Surrogate-model predictions

Q: What does surrogate r2SCAN+rVV10 give for cubic Cu(100) deposited on cubic Ta(100)?
A: The work of separation is 3.8 J/m².